Read every value below as a machine-learned estimate of what the stated method would give, not as a calculation or measurement. Some random noise has been added.

Estimated E_bind for neutral defects (isolated defects minus complex) for a pair made of a vacant O site and Ti incorporated on the Si sublattice in zircon (ZrSiO₄) (ML-predicted HSE06): 0.5 eV.
The predicted association energy (neutral defects, energy cost of separating the pair) for the Al_Ge-Zn_i complex in zinc blende Si0.5Ge0.5 (an ordered alloy), using ML-predicted HSE06, is 1.18 eV.
Next is one sulfur atom in an interstitial position at the junction of ZrSi2 and Ge(111) (remark: an idealized interface), where ML-predicted r2SCAN puts the segregation energy (minimum dopant energy over interface sites minus its energy within the semiconductor) at about -2.0 eV.
For carbon substituting for Si at the interface that SiGe3(001) forms with a-Hf0.7Ga0.3O1.85 (remark: an idealized interface; a learned potential made the glass), we find the ML-predicted r2SCAN segregation energy (energy change on moving the dopant from inside the semiconductor to its most stable interface site) to be -1.20 eV.
Turning to a nearest-neighbor Zr(Ti)–Mo(Ti) pair in anatase titania, the ML-predicted HSE06 binding energy (positive if they attract) (between neutral defects) amounts to 0.5 eV.
System: P on Ge's site next to vanadium on Ge's site in zinc-blende SiGe (F-43m, an ordered alloy); functional: ML-predicted HSE06; binding energy (positive if they attract) (between neutral defects): 0.72 eV.
In ML-predicted r2SCAN+rVV10, the work of separation associated with the Re(0001)/MoO2(-101) (tugarinovite structure) junction incorporating 2.5 fluorine atoms per square nanometre (remark: this method has passed no lab check, and failed one on pairs that react) is 2.36 J m-2.
